P-62m SrAs(10-10)/R-3m AgScO2(0001) heterostructure by ML-r²SCAN+rVV10 with HSE06 band edges → valence-band edge of SrAs above that of AgScO2 1.94 eV